NbMoCo6 (space group Pmm2) | ML-r²SCAN | ε_2 at 0.75 eV excluding the intraband (Drude) term: 49.0